Output of a DFT surrogate for possibly hypothetical materials (not calculations):

With ML-r2SCAN+rVV10 with HSE06 band edges, we obtain for MgGeN2(100) (Pna21) on a HfZrO4(001) (P21) [ferroelectric hafnia (100)] substrate a valence offset (film less substrate) of 1.38 eV.
With ML-DFT (r2SCAN), we obtain for a (210) slab of LaTaO2 (space group Pnma) a work function of 2.88 eV.
Calculations on SnAs4Se8 (space group C2/m) with ML-hybrid DFT (HSE06) yield a predicted band gap of 0.57 eV.
With ML-hybrid DFT (HSE06), we obtain for Ni3Cu2Er2 (space group R-3m) (remark: 4f levels left out) a predicted band gap of 0.00 eV.
Calculations on a vacant O site (Va_O) in RaSrGa4O8 (space group Imm2) with ML-DD-RSH-CAM (remark: further charges may be stable) yield a transition level above valence band (0/-1) of 6.42 eV.
Calculations on the (30-1) surface of NaScGe2O6 (space group C2/c) with ML-DFT (r2SCAN) yield an ionization potential of 6.93 eV.
Calculations on a (0001) slab of Ag2Zn3O4 (space group P3m1) with ML-DFT (r2SCAN) yield a work function of 4.78 eV.
With ML-r2SCAN+rVV10, we obtain for C6H7NO2S (benzenesulfonamide) (space group Pc) a shear modulus of 6.0 GPa.
Calculations on the NiSi2(111)/ML α-In2Se3 (tetrahedral In down) contact with ML-r2SCAN+rVV10 yield a unrelaxed work of separation of 0.29 J/m².
With ML-DFT (r2SCAN), we obtain for Sc5HfN6 (space group C2/m) a shear modulus of 178 GPa.
Calculations on the WSi2(110)/ML SnSe contact with ML-r2SCAN+rVV10 with HSE06 band edges (remark: this method failed a lab check) yield an electron barrier of 0.58 eV.
With ML-r2SCAN+rVV10 with HSE06 band edges, we obtain for La(111) on LaScO3(100) (orthorhombic perovskite structure) an electron barrier of 1.34 eV.
With ML-r2SCAN+rVV10, we obtain for a (10-11) slab of GeV2S4 (space group P-3m1) a surface energy of 0.54 J/m².
Calculations on amorphous Ge19Se55Te26 with ML-r2SCAN+rVV10 (remark: a learned potential made the glass) yield a Young's modulus of 15.2 GPa.
Calculations on H35C24N9O9 (space group Fddd) with ML-r2SCAN+rVV10 yield a predicted band gap of 2.57 eV.
Calculations on a (001) slab of LuHfTiRu3 (space group P4mm) with ML-RPBE yield an adsorption energy of N by RPBE of -0.82 eV.
Calculations on a β-AlGaO3/β-(Al0.75Ga0.25)2O3 heterostructure, pseudomorphic on β-Al0.75Ga1.25O3(001) with an ML model of a dielectric-dependent hybrid+SOC (remark: this method failed a lab check) yield an electron barrier from the first layer into the second of 0.39 eV.
With ML-r2SCAN+rVV10, we obtain for CsKAg4Te2Se (space group P4/nmm) a shear modulus of 13.2 GPa.
Calculations on amorphous Se0.4Sb0.33Ge0.16Si0.11 with ML-r2SCAN+rVV10 (remark: a learned potential made the glass) yield a Young's modulus of 24.1 GPa.
With ML-hybrid DFT (HSE06), we obtain for the N self-interstitial (N_i) in Sr2MgN2 (space group I4/mmm) (remark: further charges may be stable) a transition level above valence band (+1/0) of 0.85 eV.
Calculations on BaHgSeBrF (space group P4/nmm) with ML-optB86b-vdW yield a formation energy of -1.92 eV per atom.
With ML-r2SCANh, we obtain for Ge2ZrTiO6 (space group R3m) (remark: without LO-TO splitting) a highest zone-center phonon frequency of 808 cm⁻¹.
Calculations on amorphous AlScLaOx (Al:Sc:La = 44:40:16) with ML-DFT (r2SCAN) (remark: a learned potential made the glass) yield a static dielectric constant of 15.9.
With an ML model of a learned potential, we obtain for amorphous S0.51Ge0.36Te0.13 a density of 3.41 g/cm³.